Surrogate-model predictions

## 3C-silicon carbide, germanium substitutional on silicon next to a sulfur substitutional on carbon
estimated HSE06 results
binding energy for Ge<sub>Si</sub>[0] + S<sub>C</sub>[2+] -> (Ge<sub>Si</sub>–S<sub>C</sub>)[2+] (positive if bound): -0.09 eV